Approximate values from a learned model for materials that may not exist (not calculations):

## melt-quenched amorphous (Al₂O₃)₀.₅₇₅(SiO₂)₀.₂₈₃(TiO₂)₀.₁₄₂
an ML model of a learned potential results
mass density (ρ): 2.86 g/cc

## amorphous Ga42Mg39S19 oxide
an ML model of a learned potential results
mass density (ρ): 3.49 g/cc

## melt-quenched amorphous Ge₂₁As₃₂Te₉Se₃₈ (at.%)
an ML model of a learned potential results
mass density (ρ): 4.46 g/cc

## melt-quenched amorphous Ti₂₄Si₁₆Sb₁₉Te₂Se₃₉ (at.%)
an ML model of a learned potential results
mass density (ρ): 4.31 g/cc

## melt-quenched amorphous Ge₂₂Se₂₀S₅₈ (at.%)
an ML model of a learned potential results
mass density (ρ): 2.69 g/cc

## melt-quenched amorphous (SrO)₀.₅₃(CaO)₀.₃₅(SiO₂)₀.₁₂
an ML model of a learned potential results
mass density (ρ): 3.88 g/cc

## melt-quenched amorphous Al₀.₅₇Si₀.₂₉Sc₀.₁₄O₁.₀₇₇N₀.₃₇₈
an ML model of a learned potential results
mass density (ρ): 2.98 g/cc

## melt-quenched amorphous Si₀.₈₁Sr₀.₁₄Y₀.₀₅O₁.₁₁₇N₀.₄₇₉
an ML model of a learned potential results
mass density (ρ): 3.00 g/cc

## melt-quenched amorphous Ga₁₁Al₆Se₃₉S₄₄ (at.%)
an ML model of a learned potential results
mass density (ρ): 3.26 g/cc

## melt-quenched amorphous (SiO₂)₀.₇₂₉(Y₂O₃)₀.₁₇₆(TiO₂)₀.₀₉₄
an ML model of a learned potential results
mass density (ρ): 3.20 g/cc

## melt-quenched amorphous Ge₁₈As₃₂Se₁₃S₃₇ (at.%)
an ML model of a learned potential results
mass density (ρ): 3.45 g/cc

## melt-quenched amorphous (Sc₂O₃)₀.₃₆₁(SiO₂)₀.₄₉(TiO₂)₀.₁₅
an ML model of a learned potential results
mass density (ρ): 3.21 g/cc